Formula	Space group	Case	Functional	Remark	Ionization energy [eV]
Na3AgSb4Se8	Cmmm	(0 4 1) surface, from the bulk band edges	ML-r2SCAN meta-GGA	-	4.4
K2GeO3	Cmc2_1	(1 1 0) surface, from the bulk band edges	ML-r2SCAN meta-GGA	-	4.2
BaSr3CrSbS7	P2_1/m	(1 0 -2) surface, from the bulk band edges	ML-r²SCAN+rVV10	-	4.0
PaAlC2	P3m1	(01-11) surface, from the bulk band edges	ML-HSE06 hybrid DFT	-	3.9
(H3O)BeBr3	Pnma	(0 1 3) surface, from the bulk band edges	ML-r²SCAN+rVV10	-	7.1
BiSbSe3	C2	(0 0 1) surface, from the bulk band edges	ML-HSE06 hybrid DFT	-	5.5
LaCoO3	P6_3cm	(11-20) surface, from the bulk band edges	ML-HSE06 hybrid DFT	-	5.9
VWO5	P4/n	(102) surface, from the bulk band edges	ML-HSE06 hybrid DFT	-	8.2
Na2La3V3O13	Cmcm	(1 3 0) surface, from the bulk band edges	ML-r2SCAN meta-GGA	-	6.9
Sn2As2S6	P21/c	(010) surface, from the bulk band edges	ML-r2SCAN meta-GGA	-	5.6
SrZnNiO3	Pmmm	(001) surface, from the bulk band edges	ML-r²SCAN+U	-	3.2
CO2	Pbca	(4 1 0) surface, from the bulk band edges	ML-r²SCAN+rVV10	-	9.2
ScInCrCl6	C2	(1 0 0) surface, from the bulk band edges	ML-HSE06 hybrid DFT	-	6.1
BaCaHf3SiO10	C2/m	(101) surface, from the bulk band edges	ML-r2SCAN meta-GGA	-	6.6
Li2CdSiS4	Pna21	(100) surface, from the bulk band edges	ML-HSE06 hybrid DFT	-	7.0
CsTbS2	R-3m	(10-110) surface, from the bulk band edges	ML-r²SCAN+rVV10	4f levels left out	4.5
Cs2MoO2S2	P2_1/c	(0 1 0) surface, from the bulk band edges	ML-r2SCAN meta-GGA	-	5.1
Mg2SrN2	P-1	(0 1 1) surface, from the bulk band edges	ML-HSE06 hybrid DFT	-	3.0
AgCrO2	P1	(01-1) surface, from the bulk band edges	ML-r²SCAN+U	-	4.9
post-perovskite CaSnO3	-	(1 3 0) surface, from the bulk band edges	ML-HSE06 hybrid DFT	-	6.0
BaMoO4	I4_1/amd	(1 1 2) surface, from the bulk band edges	ML-HSE06 hybrid DFT	-	8.3
AgSnSeF	P4/nmm	(102) surface, from the bulk band edges	ML-r2SCAN meta-GGA	-	4.7
Ba2BN2F	Pnma	(0 1 2) surface, from the bulk band edges	ML-HSE06 hybrid DFT	-	3.5
Cs3Ag3Bi2	C2/m	(1 0 0) surface, from the bulk band edges	ML-HSE06 hybrid DFT	-	2.6